* tetragonal Mo2N (001)/orthorhombic Sb2S3 (100) interface: ML-r2SCAN+rVV10 (remark: this method failed a lab check) separation work 1.77 J/m^2
* Mg2Fe3RhO8 [R-3m]: ML-r2SCAN+U shear modulus 68 GPa
* cubic ThSe (100)/monoclinic Cu2GeSe3 (010) interface: ML-r2SCAN+rVV10 (remark: this method failed a lab check) separation work 1.64 J/m^2
* MgBe2(PO4)2 [C2/c]: ML-r2SCAN hole effective mass m_p* 5.8 mₑ
* AgF6YZn [P-31c, No. 163]: ML-r2SCAN effective mass of electrons 0.57 mₑ
* GaNbNi2 [P63/mmc, No. 194]: ML-r2SCAN incompressibility 201 GPa
* monoclinic lanthanum orthovanadate, H_i defect: ML-r2SCAN with HSE06 band edges (remark: further charges may be stable) acceptor level (0/-) above E_v 4.61 eV
* amorphous Sb15Ge8Se66Ga11: ML-r2SCAN+rVV10 (remark: a learned potential made the glass) density 4.75 g/cm³
* Mg3Au gate electrode on a-SiO2: ML-r2SCAN (remark: a learned potential made the glass; this method failed a lab check) effective work function 3.37 eV
* silver vanadium oxide [C2/m, No. 12], H_i defect: ML-HSE06 (remark: further charges may be stable) donor level (+/0) above E_v 1.73 eV
* Bi3GaN4 [Cm, No. 8], evaluated at temperature T = 300 K: ML-r2SCAN isotope-pure lattice thermal conductivity (LTC) 6.1 W/mK
* scandium orthotantalate [P2/c, No. 13], Zr_Sc defect, under the most favorable growth conditions for the defect: ML-r2SCAN with HSE06 band edges (remark: further charges may be stable) formation energy ΔE_f with the Fermi level at the center of the bandgap -1.43 eV
* Al4S6Sr3Te3 [I-42m, No. 121], (100) surface, from the bulk band edges: ML-HSE06 ionisation energy 6.04 eV
* crystalline Ta3Ti gate electrode on a-ZrO2: ML-r2SCAN (remark: a learned potential made the glass) work of adhesion W_ad for rigid separation 3.95 J/m^2
* interface between CuAu (101) and Ti-terminated 211 MAX-type Ti2AlC (0001): ML-r2SCAN+rVV10 (remark: this method failed a lab check) ideal work of separation (W_sep) 4.24 J/m^2
* AgMn2Se4 [P2/m]: ML-r2SCAN E_f -0.58 eV per atom